A fitted model's guesses for materials that may not exist.

At the ML-r2SCAN meta-GGA level, La5Y3O12 (lanthanum yttrium oxide) (space group I212121) shows a heat of formation of -3.74 eV/atom. According to ML-r2SCAN meta-GGA, Si3Ag2GeBi2O12 (space group Pmm2) has a heat of formation of -1.96 eV/atom.